Estimates, from a fitted model

# ML-estimated volume per atom [Å³]; ML-estimated energy of formation [eV/at.]; ML-estimated Debye temperature [K]; ML-estimated point of fusion [K]
Rb3Tl3Nb8P5O35: 14.83 -2.58 380 1390
K9Li3Tb3B7O21: 13.76 -2.75 390 1430
RbSn2Cl5: 29.2 -1.41 170 574
Te4H12C3N10F8: 12.44 -0.43 220 399
NaNbI6: 38.5 -0.70 110 642
Na3Hg11: 23.7 -0.21 100 482
HoHSeO5: 11.97 -1.97 360 1092
K2HgF4 (P31c): 18.08 -2.40 200 838
CsNd2Ag3O5 (Cmcm): 18.43 -1.98 240 1474
Yb3MoSc9Se20: 23.3 -1.75 260 1663
BaNdNbSe2S: 25.8 -1.86 240 1731
Rb4Nb3CdF21: 16.74 -3.17 210 677
AuBr5O14: 15.55 -0.02 200 443
Ca4Mn2GaSb5: 27.0 -0.80 240 1314
Zn7Sb8Co9: 16.75 -0.14 320 1158
Au3Te3I: 29.2 -0.06 130 782